{"compound": "Ca3Al2SiGe6Pd8", "space_group": "P-4m2", "method": "ML-r²SCAN", "elastic tensor component C11 [GPa]": 154}